Rough figures, taken from calculations and perturbed at random

β-Ga2O3, N_O-S_O complex; approximate HSE06; binding energy (attraction positive) for N_O(-1) + S_O(0) → N_O–S_O(-1) 0.09 eV
monoclinic HfO2, Ba on Hf's site next to W on Hf's site; approximate HSE06; charge-conserving binding energy for Ba_Hf(-2) + W_Hf(+1) → Ba_Hf–W_Hf(-1) 0.77 eV
Hf0.5Zr0.5O2 in hafnia's polar orthorhombic form, with Hf and Zr in alternate (001) planes, O at an interstitial site and interstitial H side by side; approximate HSE06; binding energy (positive if they attract) (H_i(+1) + O_i(0) → H_i–O_i(+1)) 0.16 eV
crystalline InGaZnO4, with Ga and Zn ordered in rows, Sn on In's site next to a vacancy of Zn; approximate HSE06 (remark: the host may rearrange around Sn_In–v_Zn(+1); Sn_In–v_Zn can rearrange into a lower defect; the host may rearrange around v_Zn(+1); a lower state of v_Zn(+1) may be missing); Fermi-level-dependent binding energy at the valence band's top -0.61 eV
wurtzite AlN, Be on Al's site next to Li on Al's site; approximate HSE06; fixed-charge binding energy (q = -3) -0.67 eV
beta-Si3N4 [P63/m], complex of substitutional carbon on the silicon sublattice and a vacancy on the nitrogen site; approximate HSE06 (remark: C_Si–v_N can rearrange into a lower defect); binding energy (positive if they attract) (C_Si(0) + v_N(-1) → C_Si–v_N(-1)) 1.67 eV
h-BN [P63/mmc], Al-on-B substitution with O on the N sublattice as its nearest neighbour; approximate HSE06; binding energy (positive if they attract) (between neutral defects) 2.16 eV
wurtzite GaN, B occupying one Ga site adjacent to Sc substituting for Ga; approximate HSE06; binding energy evaluated at the valence band's top 0.33 eV
zinc-blende GaAs, interstitial H atom and one Sn atom in place of a host Ga atom side by side; approximate HSE06; binding energy with pair and constituents neutral 1.95 eV
diamond cubic Si [Fd-3m], Bi_Si-Pt_Si pair; approximate HSE06; binding energy when E_F lies at mid-gap 0.3 eV
4H-SiC [P63mc], substitutional P on the C site and a single F interstitial side by side; approximate HSE06 (remark: P_C–F_i(+2) is lower with its parts further apart); pair binding energy at total charge +2 -0.47 eV
ZB InP, substitutional Cd on the In sublattice paired with a V_In vacancy; approximate HSE06 (remark: Cd_In–v_In can rearrange into a lower defect; v_In can rearrange into a lower defect); energy lowering upon pairing, Cd_In(-1) + v_In(-2) → Cd_In–v_In(-3) -0.27 eV
rhombohedral LaAlO3, vacancy on the O sublattice and the H_i defect on neighbouring sites; approximate HSE06 (remark: the atom fills the vacancy); binding energy (positive if they attract) (v_O(0) + H_i(+1) → v_O–H_i(+1)) 3.48 eV
cubic GaP, single Mg atom replacing Ga and an interstitial H atom on neighbouring sites; approximate HSE06; binding energy of the complex formed via Mg_Ga(-1) + H_i(+1) → Mg_Ga–H_i(0) 0.94 eV
germanium, one As atom in place of a host Ge atom and one Bi atom in place of a host Ge atom side by side; approximate HSE06; binding energy (positive if they attract) (As_Ge(+1) + Bi_Ge(+1) → As_Ge–Bi_Ge(+2)) -0.14 eV
monoclinic ZrO2, first-neighbour pair formed by Ti on the Zr sublattice and the V_O defect; approximate HSE06; binding energy when E_F lies at mid-gap 0.77 eV